Machine-learning estimates for materials that may not exist (not simulated directly):

## BiCo3O8 (C2/m), point defect H_{i}
ML-HSE results
remark: further charges may be stable
transition level above valence band (0/-1): 2.17 eV